Estimates for ideal, clean interfaces

Crystal & Theory & Remark & Ideal work of separation [J/m2] \\
\hline
WC-type MoP (101̄0) covered by cubic LaMg₂ (100) & ML-r2SCAN+rVV10 & - & 2.94 \\
Pm-3m VRh3(100) on Pm-3n W(100) & ML-r2SCAN+rVV10 & - & 5.85 \\
hexagonal Ti₂AlC (0001) covered by C15 LuIr₂ (110) & ML-r2SCAN+rVV10 & - & 5 \\
TiO₂ (112) (I4₁/amd) covered by orthorhombic PtGe (001) & ML-r2SCAN+rVV10 & this method failed a lab check: work of separation & 0.57 \\
Pm-3m MgPd(110) on Fd-3m YPt2(110) & ML-r2SCAN+rVV10 & - & 2.52 \\
rhombohedral RbLaS₂ (101̄4) covered by hexagonal TaB₂ (101̄1) & ML-r2SCAN+rVV10 & this method failed a lab check: work of separation & 0.97 \\
PbF₂ (111) covered by Re (0001) & ML-r2SCAN+rVV10 & this method failed a lab check: a work of adhesion's change between two substrates & 0.93 \\
rhombohedral LaAlO₃ (011̄2) covered by hexagonal NbAu₂ (112̄0) & ML-r2SCAN+rVV10 & this method failed a lab check: work of separation & 1.66 \\